| Crystal | Functional | Remark | Electron barrier from the first layer into the second [eV] |
|---|---|---|---|
| junction between AgNbO₃ and AgSb₀.₇₅Nb₀.₂₅O₃ grown on KTaO₃(001) | an ML model of a dielectric-dependent hybrid+SOC | this method failed a lab check | -0.5 |